# ML estimates for possibly hypothetical materials (not first-principles results)

formula  space group  theory  maximum g$_{33}$ over all directions [mV m/N]
LiHgAsO4  P-421m  ML-DFT-r2SCAN  32
HgZnSe$_2$  P-4m2  ML-r²SCAN+rVV10 and r²SCAN  48
TaAsO  P2$_1$3  ML-DFT-r2SCAN  17
MgBeSe$_2$  Pna2$_1$  ML-DFT-r2SCAN  45
MgCaY4O8  R3m  ML-r²SCAN+U and HSE06  14
Ca$_5$OSe$_4$  I4  ML-r²SCAN+rVV10 and r²SCAN  41
Be$_2$Ag$_6$Ge$_3$Se$_4$S$_7$  C2  ML-r²SCAN+rVV10 and r²SCAN  63
Zr$_2$CuNi$_4$SnGeO$_{13}$  F-43m  ML-r²SCAN+U and HSE06  25
Nd$_4$Zr$_3$O$_{12}$  P1  ML-DFT-r2SCAN  51
NaCuIn2Te4  I-4  ML-DFT-r2SCAN  39
Pb$_3$ZrSn$_2$O$_9$  Pmm2  ML-DFT-r2SCAN  30
Ni4CGeO8  F-43m  ML-r²SCAN+U and HSE06  6
Ba$_4$TbO(BO$_3$)$_3$  Cm  ML-DFT-r2SCAN  54
Ca3HfNb2O9  C2  ML-r²SCAN+U and PBEsol+U  18
Cd$_3$Ga$_4$O$_9$  Cmm2  ML-DFT-r2SCAN  90
AgZn$_2$AlTe$_4$  I-42m  ML-DFT-r2SCAN  7